Machine-learning estimates, not calculations

{"formula": "P63mc Ru7B3(10-10) on top of Fm-3m Ar(100)", "xc": "estimated r2SCAN+rVV10", "remark": "this method failed a lab check: work of separation", "work of separation [J m-2]": 0.21}
{"formula": "Pmmn Cu3Sn(001) on top of P6/mmm YbSi2(11-20)", "xc": "estimated r2SCAN+rVV10", "work of separation [J m-2]": 1.37}
{"formula": "R-3m SrCN2(01-12) on P-4m2 InGaP2(100) [zincblende (110)]", "xc": "estimated r2SCAN+rVV10", "work of separation [J m-2]": 0.98}
{"formula": "P63/mcm Sc5Ge3(10-10) on P63/mmc CuS(0001)", "xc": "estimated r2SCAN+rVV10", "work of separation [J m-2]": 3.7}